# ML estimates for known or invented materials (not calculations)

B-terminated AlB2 (0001) (aluminium diboride structure) with a Na (110) overlayer by ML-r2SCAN+rVV10 (remark: this method failed a lab check) => work of separation 1.87 J/m²
BaSO4 (001) (baryte structure) with an In (101) overlayer by ML-r2SCAN+rVV10 (remark: this method failed a lab check) => work of separation 0.31 J/m²